Estimated by a model fitted to DFT

surrogate r²SCAN+rVV10 gives Zr5Al3C(10-10) grown on LiPd(0001) a work of separation of 3.57 J/m².
surrogate r²SCAN+rVV10 predicts that Fm-3m Pt(110) on P-421m AgYTe2(001) (remark: this method failed a lab check: work of separation) has a work of separation of 2.3 J/m².
surrogate r²SCAN+rVV10 predicts that Ia-3 Y2O3(110) on Pnma GdGaO3(100) has a work of separation of 1.92 J/m².
surrogate r²SCAN+rVV10 predicts that Tc(0001) grown on Mg2Sn(111) (remark: this method failed a lab check: work of separation) has a work of separation of 2.26 J/m².
surrogate r²SCAN+rVV10 gives YH2(111) grown on NaBiO3(0001) (remark: this method failed a lab check: work of separation) a work of separation of 5.82 J/m².
surrogate r²SCAN+rVV10 predicts that V6Si5(110) grown on ZnGeO3(0001) (remark: this method failed a lab check: work of separation) has a work of separation of 1.25 J/m².
surrogate r²SCAN+rVV10 gives Cmc21 K2S3(110) on Cmc21 Rb2S3(110) a work of separation of 0.55 J/m².
surrogate r²SCAN+rVV10 predicts that Pbcn W2C(010) on P63mc MgTe(10-10) (remark: this method failed a lab check: work of separation) has a work of separation of 1.78 J/m².